gallium nitride covered by a-Zr0.7Zn0.3O1.24N0.31; ML-r2SCAN with hybrid band edges (remark: a learned potential made the glass; this method failed a lab check); electron barrier: 0.91 eV